SnCrTeO6 (P-31c, no. 163), neutral Te-site vacancy, in the tellurium-rich limit by ML-r2SCAN+U => defect formation energy 6.7 eV
strontium oxide SrO3 (P21, no. 4), neutral Sr-site vacancy, in the strontium-rich limit by ML-r2SCAN+rVV10 => defect formation energy 7.9 eV
cesium thallium silver fluoride CsTlAg2F6 (R3, no. 146), neutral Ag-site vacancy, in the silver-rich limit by ML-DFT (r2SCAN) => defect formation energy 0.9 eV
YFeCu intermetallic (Imma, no. 74), neutral Y-site vacancy, in the yttrium-rich limit by ML-DFT-PBEsol => defect formation energy 2.3 eV
MgCa3O4 (Pmn21), neutral O vacancy, O-rich by ML-DFT (r2SCAN) => defect formation energy 6.6 eV
Zr3Co2Pd intermetallic (P4/mmm, no. 123), neutral Co-site vacancy, in the cobalt-rich limit by ML-DFT (r2SCAN) => defect formation energy 1.5 eV
FeRh8Pt2 intermetallic (C2/m, no. 12), neutral Pt-site vacancy, in the platinum-rich limit by ML-DFT (r2SCAN) => defect formation energy 1.9 eV
tungsten molybdenum oxide W2MoO7 (P21, no. 4), neutral Mo-site vacancy, in the molybdenum-rich limit by ML-r2SCAN+U => defect formation energy 3.4 eV
C2H7FeO8P (P21/c, no. 14), neutral O-site vacancy, in the oxygen-rich limit by ML-DFT (r2SCAN) => defect formation energy 3.6 eV
magnesium silver germanide MgAg2Ge (P4/mmm, no. 123), neutral Ge-site vacancy, in the germanium-rich limit by ML-DFT (r2SCAN) => defect formation energy 0.2 eV
TlFeW2O8 (P-3m1), neutral O vacancy, O-rich by ML-DFT (r2SCAN) => defect formation energy 4.4 eV
V2CrGe6 (C222), neutral Cr vacancy, Cr-rich by ML-DFT (r2SCAN) => defect formation energy 1.0 eV